Si0.4375Ge0.4375Sn0.125/Si0.5Ge0.5 on Si0.5Ge0.5(001) was studied in ML-HSE06+SOC (remark: this method failed a lab check), where its conduction band lineup (Si₀.₅Ge₀.₅ measured from Si₀.₄₃₇₅Ge₀.₄₃₇₅Sn₀.₁₂₅) equals -0.01 eV.
Within ML-r2SCAN+rVV10 with HSE06 band edges, ZnSb (100) [Pbca] covered by FeNi₃ (111) [Pm-3m] (remark: this method failed a lab check) is found to have a Schottky barrier Φ_n of 0.53 eV.
Within ML-HSE06+SOC, an InP₀.₈₇₅As₀.₁₂₅/InAs heterostructure, (001) orientation, at the in-plane lattice constant of InP (remark: this method failed a lab check) is found to have a valence band lineup (InAs₀.₁₂₅P₀.₈₇₅ measured from InAs) of -0.50 eV.
Within ML-r2SCAN, Na₂₃N₈H (001) [Pmn2₁, no. 31] is found to have a specific surface energy of 0.30 J m⁻².
GaN (11-20) [P6₃mc] covered by HfW₂ (110) [Fd-3m] was studied in ML-r2SCAN+rVV10 with HSE06 band edges (remark: this method failed a lab check), where its Schottky barrier Φ_n equals 0.88 eV.
In₃As [P2₁/m, no. 11] was studied in ML-r2SCAN, where its formation energy per atom equals -0.10 eV/atom.
Within ML-r2SCAN, SrAl₂Si₂ (110) [I4/mmm, no. 139] is found to have a specific surface energy of 0.70 J m⁻².
Nb₂VTe₂Se₄ (0001) [P3m1, no. 156] was studied in ML-r2SCAN+rVV10, where its specific surface energy equals 0.17 J m⁻².
Within ML-r2SCAN, Re₂C₃Ir₃ [P-6m2, no. 187] is found to have a bulk modulus K of 367 GPa.
Within ML-r2SCAN, Re₃Ir [P6₃/mmc, no. 194] is found to have an estimated band gap of 0.00 eV.
A Fe interstitial defect (Feᵢ) in MgTe [P3₂21, no. 154] was studied in an ML model of the study of a defect (r2SCAN+rVV10, against HSE06's band edges) (remark: further charges may be stable), where its defect formation energy E_f (E_F at midgap, most favorable chemical potentials) equals 1.80 eV.
the a-Hf₀.₉B₀.₁O₁.₉₅/SiGe heterojunction was studied in ML-r2SCAN with hybrid band edges (remark: a learned potential made the glass; this method failed a lab check), where its conduction band lineup (Hf₀.₉B₀.₁O₁.₉₅ measured from SiGe) equals 2.11 eV.
A Mo antisite on the Se site (MoSe) in Ga₂Te₇Mo₃WSe₂ [P3m1, no. 156] was studied in ML-HSE06 (remark: further charges may be stable), where its (0/−) CTL above the VBM equals 0.59 eV.
CdZnTe₂ (001) covered by PdSb was studied in ML-r2SCAN with HSE06 band edges (remark: this method failed a lab check), where its Schottky barrier Φ_n equals 0.80 eV.
Y₂Co₄BiSb (001) [P2, no. 3] was studied in ML-RPBE, where its E_ads(C) from RPBE equals 2.54 eV.
Within an ML model of an optimally tuned hybrid with spin-orbit coupling, Na₄Cu₃Ag₂P₃S₁₂ [P-1, no. 2] is found to have an estimated band gap of 3.54 eV.